Crystal	Symmetry	Functional	Bulk elastic modulus [GPa]
BaCo2O4	Fd-3m	ML-r2SCAN	159